Estimated by a model fitted to DFT

Calculations on As migration by the interstitial mechanism in SiC in F-43m (3C, charge 0) with surrogate DFT (r2SCAN) yield a migration barrier of 1.73 eV.